# ML estimates (not first-principles results)

The (010) surface of CsSCN (Pnma) (from the bulk band edges) was studied in ML-r²SCAN+rVV10, where its IP equals 5.59 eV.

Within ML-r²SCAN+rVV10, a (11-20)-oriented rhombohedral Ag3Al2F9 surface (R-3c) is found to have a specific surface energy of 0.56 J/m^2.

amorphous hafnium aluminum titanium oxide (Al/(Hf+Al+Ti) = 0.21, Ti/(Hf+Al+Ti) = 0.21) was studied in ML-r²SCAN+rVV10 (remark: a learned potential made the glass), where its Young's modulus equals 147 GPa.

double-layer NiI2O8 was studied in ML-r²SCAN+rVV10 (remark: this method failed a lab check), where its W_sep equals 0.502 J/m^2.

A dilute Mn impurity in hexagonal Hf (P63/mmc) was studied in ML-r²SCAN, where its E_sol relative to the pure solute element equals 0.42 eV.

Within ML-r²SCAN, without spin-orbit coupling, over all directions, monoclinic Br2CaO6 (P21) is found to have an electron effective mass of 3.7 m_0.

the RuO2 (110)/ML ZrSe2 junction was studied in ML-r²SCAN+rVV10 with HSE06 band edges (remark: this method failed a lab check), where its n-SBH equals 0.57 eV.

The (110) surface of Ta2Mn13Co8B6 (Fm-3m) was studied in ML-r²SCAN, where its specific surface energy equals 2.55 J/m^2.

Within ML-r²SCAN, tetragonal Cu4Fe2K2S5 (I4/mmm) is found to have a Drude plasma frequency of 1.03 eV.

TiAl(101) on Mo-ended Mo3Si(001) (A15 structure) was studied in ML-r²SCAN+rVV10 (remark: this method failed a lab check), where its ideal work of separation equals 3.80 J/m^2.

a-SiLaAlON (21.5 at.% Si, 13.6 at.% La, 2.6 at.% Al, 51.6 at.% O and 10.6 at.% N) was studied in ML-r²SCAN (remark: a learned potential made the glass), where its E_form equals -2.91 eV per atom.

a-Ge-Te-As (35 at.% Te and 5 at.% As, balance Ge) was studied in ML-r²SCAN with HSE06's shift (remark: a learned potential made the glass; this method failed a lab check), where its estimated Tauc gap energy E_T equals 0.32 eV.

Within ML-r²SCAN+U, tetragonal FMoO2 (I4/m) (absolute temperature 300 K) is found to have a κ_lat without phonon-isotope scattering of 6.1 W m⁻¹ K⁻¹.

Within ML-r²SCAN, monoclinic Al2O6SrZr (C2/c) is found to have a bulk modulus K of 113 GPa.

Sr2Ho3Te6 (C2/m) was studied in ML-r²SCAN, where its shear modulus equals 25.3 GPa.

a-Hf-Ge-O (cation ratio Hf:Ge = 89:11) was studied in ML-r²SCAN+rVV10 (remark: a learned potential made the glass), where its Young's modulus equals 142 GPa.

Within an ML model of a dielectric-dependent hybrid+SOC, the NaSb0.75Ta0.25O3–AgNb0.75Ta0.25O3 heterointerface (substrate: Y0.5Bi0.5Ga0.25Lu0.75O3(001)) (remark: this method failed a lab check) is found to have a conduction band lineup (AgTa0.25Nb0.75O3 measured from NaTa0.25Sb0.75O3) of -0.12 eV.

Within ML-r²SCAN, a (100)-oriented orthorhombic S3W surface (Pna21) (from the bulk band edges) is found to have an IP of 5.62 eV.

Within ML-r²SCAN+rVV10 with HSE06 band edges, rhombohedral MoS2 (0001) covered by orthorhombic Ag2BaSnS4 (010) is found to have a valence band lineup (Ag2BaSnS4 measured from MoS2) of 0.29 eV.

Within ML-HSE06+SOC, the Cd0.8125Mg0.1875S0.9375Te0.0625–Ga0.375In0.625P heterointerface (substrate: InP(001)) (remark: this method failed a lab check) is found to have a valence band lineup (Cd0.8125Mg0.1875S0.9375Te0.0625 measured from In0.625Ga0.375P) of -0.85 eV.

Within ML-HSE, trigonal CsF6HgLi (P312) is found to have an estimated band gap of 2.39 eV.

Within ML-r²SCAN, the F_Tc + Tc_F antisite pair in rhombohedral CsF6Tc (R-3m) (charge: 0) is found to have a site-exchange energy for two neighboring atoms of 6.01 eV.

tetragonal As2La4S3 (P42/n) was studied in ML-r²SCAN and r²SCAN+rVV10, where its optical permittivity ε_opt equals 9.3.

Within ML-r²SCAN+rVV10, amorphous Se89P11 oxynitride with 20% N (remark: a learned potential made the glass) is found to have a mass per unit volume of 4.05 g/cc.